{"compound": "CuHf16V3WZn3", "space_group": "#216", "method": "ML-DFT-r2SCAN", "shear modulus [GPa]": 51}
{"compound": "Sr0.5Pb0.5Hf0.75Ge0.25O3/barium titanate heterojunction grown on SrTiO3(001)", "method": "an ML model of a dielectric-dependent hybrid+SOC", "remark": "this method failed a lab check", "electron barrier from the first layer into the second [eV]": -1.5}